ML estimates (not simulated directly):

- MoTe2(0001) (P63/mmc) on LaTaO4(100) (P21/c): ML-r²SCAN+rVV10 with HSE06 band edges valence offset (film less substrate) 1.83 eV
- OsSb2(101) (Pnnm) on TiO2(101) (I41/amd): ML-r²SCAN+rVV10 with HSE06 band edges valence offset (film less substrate) 3.13 eV